Estimates for ideal, clean interfaces

With ML-estimated r2SCAN+rVV10, we obtain for the Pm-3n Cr3Si(110)/Fm-3m ErSb(100) interface an ideal work of separation (W_sep) of 2.84 J/m².
Calculations on P21/m Pt6Si5(001) on R-3m RbErO2(0001) with ML-estimated r2SCAN+rVV10 (remark: this method failed a lab check: work of separation) yield an ideal work of separation (W_sep) of 0.7 J/m².